Surrogate-model predictions

Task: estimate the ML-predicted r2SCAN+rVV10 result for tetragonal Nb5Ge3(110) grown on orthorhombic NiGe(001).
Answer: work of separation 3.22 J/m²

Task: estimate the ML-predicted r2SCAN+rVV10 result for orthorhombic Sr2Si(010) grown on trigonal ZrS2(0001).
Answer: work of separation 1.23 J/m²

Q: What does ML-predicted r2SCAN+rVV10 give for 4H SiC(10-10) grown on rhombohedral Ba2BiSbO6(0001)?
A: The work of separation is 2.06 J/m².

Task: estimate the ML-predicted r2SCAN+rVV10 result for α-GaGeTe(0001) grown on orthorhombic Y3GaO6(110).
Answer: work of separation 0.44 J/m²

Task: estimate the ML-predicted r2SCAN+rVV10 result for orthorhombic Y3Ge5(001) grown on orthorhombic V3B4(001).
Answer: work of separation 4.43 J/m²

Task: estimate the ML-predicted r2SCAN+rVV10 result for cubic CoSi2(110) grown on orthorhombic Sr3P4(100) (remark: this method failed a lab check: work of separation).
Answer: work of separation 1.61 J/m²

Q: What does ML-predicted r2SCAN+rVV10 give for orthorhombic CoB(210) grown on cubic LaPb3(100)?
A: The work of separation is 2.32 J/m².

Task: estimate the ML-predicted r2SCAN+rVV10 result for Pnnm Pd2B(010) on Pm-3m LuPd(110).
Answer: work of separation 2.81 J/m²

Task: estimate the ML-predicted r2SCAN+rVV10 result for cubic V3Ge(100) grown on trigonal Ni2In3(01-11).
Answer: work of separation 2.76 J/m²

Task: estimate the ML-predicted r2SCAN+rVV10 result for C40 TaGe2(10-10) grown on trigonal SiO2(01-11) (remark: this method failed a lab check: work of separation).
Answer: work of separation 2.22 J/m²

Q: What does ML-predicted r2SCAN+rVV10 give for bcc V(100) grown on tetragonal InGaSb2(001) [zincblende (100)] (remark: this method failed a lab check: work of separation)?
A: The work of separation is 2.84 J/m².

Task: estimate the ML-predicted r2SCAN+rVV10 result for Sc(0001) in contact with HfSi2(111) (remark: this method has passed no lab check, and failed one on pairs that react).
Answer: work of separation 3.57 J/m²

Task: estimate the ML-predicted r2SCAN+rVV10 result for P42/mnm TiO2(110) on R-3m KSmS2(10-14).
Answer: work of separation 0.7 J/m²

Q: What does ML-predicted r2SCAN+rVV10 give for Cmcm ZrSi2(001) on Pmmn Ag3Sn(001)?
A: The work of separation is 1.75 J/m².

Q: What does ML-predicted r2SCAN+rVV10 give for Pm-3m HfIr3(110) on P42/mnm SnO2(110) (remark: this method failed a lab check: work of separation)?
A: The work of separation is 2.31 J/m².

Task: estimate the ML-predicted r2SCAN+rVV10 result for β′-NbRu(101) grown on cubic LiBr(110) (remark: this method failed a lab check: work of separation).
Answer: work of separation 0.78 J/m²

Q: What does ML-predicted r2SCAN+rVV10 give for L10 NbIr(100) grown on rhombohedral Bi2GeTe4(0001) (remark: this method failed a lab check: work of separation)?
A: The work of separation is 2.04 J/m².

Task: estimate the ML-predicted r2SCAN+rVV10 result for L12 NbIr3(111) grown on tetragonal CuAl2(211).
Answer: work of separation 4.46 J/m²

Task: estimate the ML-predicted r2SCAN+rVV10 result for cubic ScF3(110) grown on cubic CsAu(110).
Answer: work of separation 0.51 J/m²

Task: estimate the ML-predicted r2SCAN+rVV10 result for tetragonal Hf3Ge2(110) grown on cubic KCl(110) (remark: this method failed a lab check: work of separation).
Answer: work of separation 0.61 J/m²

Q: What does ML-predicted r2SCAN+rVV10 give for monoclinic Ni5Ge3(100) grown on orthorhombic Ti3B4(001)?
A: The work of separation is 4.49 J/m².

Task: estimate the ML-predicted r2SCAN+rVV10 result for CsCl-type SmRh(111) grown on α-MoB(001).
Answer: work of separation 3.4 J/m²

Q: What does ML-predicted r2SCAN+rVV10 give for trigonal Co2AlSi2(01-11) grown on hexagonal Zr(0001)?
A: The work of separation is 3.94 J/m².

Task: estimate the ML-predicted r2SCAN+rVV10 result for Cmcm TaB(010) on Fm-3m LaH2(110).
Answer: work of separation 2 J/m²